Machine-learning estimates, not calculations

HfW2(100) [Fd-3m]/PbSe(111) [Fm-3m] by ML-predicted r2SCAN+rVV10 (remark: this method failed a lab check: work of separation) => work of separation 2.31 J/m²
Cmcm TiSi2(010) on P4/mmm MnPd(110) by ML-predicted r2SCAN+rVV10 => work of separation 3.32 J/m²
Mo5Ge3(101) [I4/mcm]/Nb2GaC(0001) [P63/mmc] by ML-predicted r2SCAN+rVV10 => work of separation 4.45 J/m²
Pt(100) [Fm-3m]/Cu2SnTe3(010) [Imm2] by ML-predicted r2SCAN+rVV10 => work of separation 2.51 J/m²
Ce(001)/LiYF4(112) by ML-predicted r2SCAN+rVV10 (remark: this method failed a lab check: a work of adhesion's change between two substrates) => work of separation 0.79 J/m²
Y2C(10-14) [R-3m]/HfO2(100) [P42/nmc] by ML-predicted r2SCAN+rVV10 (remark: this method failed a lab check: work of separation) => work of separation 2.51 J/m²
Na(110) [Im-3m]/BaSe(100) [Fm-3m] by ML-predicted r2SCAN+rVV10 (remark: this method failed a lab check: work of separation) => work of separation 0.29 J/m²
SrTl(110) [Pm-3m]/SrCO3(001) [Pnma] by ML-predicted r2SCAN+rVV10 (remark: this method failed a lab check: work of separation) => work of separation 0.9 J/m²
LaMg(110) [Pm-3m]/NaCl(110) [Fm-3m] by ML-predicted r2SCAN+rVV10 (remark: this method failed a lab check: work of separation) => work of separation 0.78 J/m²
P6222 NbGe2(0001) on Im-3m Ta(110) by ML-predicted r2SCAN+rVV10 => work of separation 4.43 J/m²
C2/m Nb2Se(001) on P6/mmm SrPd5(11-21) by ML-predicted r2SCAN+rVV10 => work of separation 2.18 J/m²
PrCd(100) [Pm-3m]/ZnS(100) [F-43m] by ML-predicted r2SCAN+rVV10 (remark: this method failed a lab check: work of separation) => work of separation 2.68 J/m²
TaN(11-20) [P-62m]/NiS(11-20) [R3m] by ML-predicted r2SCAN+rVV10 => work of separation 0.85 J/m²
TiC(100) [Fm-3m]/FeAl3Si2(100) [Pbcn] by ML-predicted r2SCAN+rVV10 => work of separation 2.17 J/m²
Zr2Ni(101) [I4/mcm]/Pd3Te2(021) [Cmcm] by ML-predicted r2SCAN+rVV10 => work of separation 3.55 J/m²
Ba2PbO4(001) [I4/mmm]/RuAs2(101) [Pnnm] by ML-predicted r2SCAN+rVV10 => work of separation 1.51 J/m²